| Crystal | Space group | Method | Refractive index at long wavelengths |
|---|---|---|---|
| Na4Sr3Li2Ta6O21 | Pbam, #55 | ML-r2SCAN shifted to the HSE06 gap | 1.96 |
| K2YGaCl6 | C2/m, #12 | ML-r2SCAN+rVV10 shifted to the HSE06 gap | 1.74 |
| Na3LiTi2Se6 | C2/m, #12 | ML-r2SCAN shifted to the HSE06 gap | 2.94 |
| Mg2Ta2V4Te7O31 | C2/c, #15 | ML-r2SCAN shifted to the HSE06 gap | 2.13 |
| NaNpV2O8 | C2/m, #12 | ML-r2SCAN shifted to the HSE06 gap | 1.95 |
| Mg3Ag2HC2Cl13 | C2/m, #12 | ML-r2SCAN+rVV10 shifted to the HSE06 gap | 1.77 |
| BaSr2Te3 | P-3m1, #164 | ML-r2SCAN shifted to the HSE06 gap+SOC | 2.32 |
| InCeP2Se6 | P21/c, #14 | ML-r2SCAN+rVV10 shifted to the HSE06 gap | 2.64 |
| SbTeI | Pnma, #62 | ML-r2SCAN shifted to the HSE06 gap+SOC | 3.63 |
| C16H17BrN | P-1, #2 | ML-r2SCAN+rVV10 shifted to the HSE06 gap | 1.80 |
| C24H16Mn2N18 | P-1, #2 | ML-r2SCAN+rVV10 shifted to the HSE06 gap | 1.81 |
| Ga5N9 | P-1, #2 | ML-r2SCAN+U shifted to the HSE06 gap | 2.24 |
| CdPb5S6 | I-4m2, #119 | ML-r2SCAN shifted to the HSE06 gap+SOC | 3.83 |
| Sr2MgWN4 | Pmmn | ML-r2SCAN shifted to the HSE06 gap | 2.27 |
| MgNd2O4 | Pnma, #62 | ML-r2SCAN shifted to the HSE06 gap | 1.91 |